Approximate values from a learned model for materials that may not exist

According to ML-HSE, LiSrAsO4 [I4/m, tetragonal] has a static dielectric constant of 9.1. At the ML-r²SCAN level, amorphous Al79Se21 oxynitride with 27% N (remark: a learned potential made the glass) shows a formation energy of -2.38 eV/atom.